About these data: all values are estimated by a machine-learned model of the named method and are neither calculated nor measured. Some random noise has been added.

System: P substituting for Si at the interface that Si(110) forms with Lu (remark: an idealized interface); functional: ML-r²SCAN; energy of segregation (dopant at the optimal interface site minus dopant in the semiconductor): -1.39 eV.
[ML-r²SCAN] The dopant segregation energy (best interface site relative to the semiconductor interior, negative if the interface is preferred) for the Ta_i defect at the plane of contact between Zr0.8Sc0.2O1.9 and Ge(001) (remark: an idealized interface; a learned potential made the glass) is -5.8 eV.
For the Cu_i defect located at the Ge(001)/Rh (fcc) boundary (remark: an idealized interface), we find the ML-r²SCAN dopant segregation energy (best interface site relative to the semiconductor interior, negative if the interface is preferred) to be -1.81 eV.
For a system consisting of an interface between V3Si and Si(110) containing the B interstitial (remark: an idealized interface), the ML-r²SCAN interfacial segregation energy is -4.00 eV.
Modelling Pt at an interstitial site at the buried interface of ZrC-covered Si(110) (remark: an idealized interface) with ML-r²SCAN, one finds that the segregation energy (negative when the best interface site is more stable than a site inside the semiconductor) is -3.43 eV.
Question: For B on a host lattice site located at the Si(110)/V (bcc) boundary (remark: an idealized interface), what is the segregation energy per dopant atom in ML-r²SCAN? Answer: about -1.6 eV.
If ML-r²SCAN is used for an extra Al atom between lattice sites where IrO2 meets Si(111) (remark: an idealized interface), the resulting bulk-to-interface transfer energy (dopant energy at the best interface site minus that in the semiconductor) is -4.1 eV.
With ML-r²SCAN, the segregation energy (best interface site versus semiconductor bulk, negative values favour pile-up) for interstitial B at the Ge(001) face beneath a layer of Pb (remark: an idealized interface) is about -3.0 eV.
What does ML-r²SCAN give for the interface segregation energy (referenced to the dopant inside the semiconductor, negative if the best interface site attracts it) of Ga at a site normally held by Ge at the Lu3Si5/Ge(001) interface (remark: an idealized interface)? about -0.8 eV.
When an interstitial Zr atom at an interface site in the Rh2Sb/Si(001) stack (remark: an idealized interface) is treated with ML-r²SCAN, the dopant segregation energy (positive if the dopant prefers the semiconductor interior to every interface site) is -2.58 eV.
For an interstitial vanadium atom at the junction of Ga and Si(001) (remark: an idealized interface), the ML-r²SCAN segregation energy (negative when the best interface site is more stable than a site inside the semiconductor) is -1.6 eV.
For substitutional Mg sitting between the Zr3Si2 film and the Ge(110) surface (remark: an idealized interface), the dopant segregation energy expected from ML-r²SCAN is -1.9 eV.
What does ML-r²SCAN give for the bulk-to-interface transfer energy (dopant energy at the best interface site minus that in the semiconductor) of a single H interstitial sitting between the Ta3Sn (relaxed from COD 4123983) film and the Si(110) surface (remark: an idealized interface)? -0.7 eV.
